crystal	functional	remark	result
Ba0.5Sr0.5TiO3/KTaO3 on a (001) SrTiO3 substrate	an ML model of a dielectric-dependent hybrid + SOC	this method failed a lab check	VBO (Ba0.5Sr0.5TiO3 relative to KTaO3) 0.54 eV
SrZrO3/LaAl0.25Sc0.75O3 on a (001) CaZrO3 substrate	an ML model of a dielectric-dependent hybrid + SOC	this method failed a lab check	VBO (SrZrO3 relative to LaAl0.25Sc0.75O3) -0.56 eV
β-AlIn0.25Ga0.75O3/β-Al1.25In0.5Ga0.25O3 on a (−201) β-Al0.25In0.25Ga1.5O3 substrate	an ML model of a dielectric-dependent hybrid + SOC	this method failed a lab check	VBO (β-AlIn0.25Ga0.75O3 relative to β-Al1.25In0.5Ga0.25O3) -0.12 eV
NaSbO3/La0.5Bi0.5Ga0.25Sc0.75O3 on a (001) NdScO3 substrate	an ML model of a dielectric-dependent hybrid + SOC	this method failed a lab check	VBO (NaSbO3 relative to La0.5Bi0.5Ga0.25Sc0.75O3) -1.30 eV
YScO3/SrSnO3 on LaGaO3(001)	an ML model of a dielectric-dependent hybrid + SOC	this method failed a lab check	VBO (YScO3 relative to SrSnO3) 0.85 eV
BiInO3/KTaO3 on a (001) YLuO3 substrate	an ML model of a dielectric-dependent hybrid + SOC	this method failed a lab check	VBO (BiInO3 relative to KTaO3) 0.66 eV
Ca0.5Pb0.5HfO3/LaInO3 on a (001) Ba0.5Pb0.5Hf0.75Ge0.25O3 substrate	an ML model of a dielectric-dependent hybrid + SOC	this method failed a lab check	VBO (Ca0.5Pb0.5HfO3 relative to LaInO3) 0.83 eV
LaInO3/PbSnO3 on a (001) LSAT substrate	an ML model of a dielectric-dependent hybrid + SOC	this method failed a lab check	VBO (LaInO3 relative to PbSnO3) -0.25 eV
β-Al0.25In0.25Ga1.5O3/β-(Al0.25Ga0.75)2O3 on a (010) β-AlGaO3 substrate	an ML model of a dielectric-dependent hybrid + SOC	this method failed a lab check	VBO (β-Al0.25In0.25Ga1.5O3 relative to β-Al0.5Ga1.5O3) 0.00 eV
BaHf0.5Sn0.5O3/SrHfO3 on a (001) SrZr0.75Ti0.25O3 substrate	an ML model of a dielectric-dependent hybrid + SOC	this method failed a lab check	VBO (BaHf0.5Sn0.5O3 relative to SrHfO3) -0.04 eV
KNbO3/K0.5Ag0.5NbO3 on LaGaO3(001)	an ML model of a dielectric-dependent hybrid + SOC	this method failed a lab check	VBO (KNbO3 relative to K0.5Ag0.5NbO3) -0.55 eV
β-Al0.25In0.25Ga1.5O3/β-AlIn0.25Ga0.75O3 on a (010) β-Ga2O3 substrate	an ML model of a dielectric-dependent hybrid + SOC	this method failed a lab check	VBO (β-Al0.25In0.25Ga1.5O3 relative to β-AlIn0.25Ga0.75O3) 0.09 eV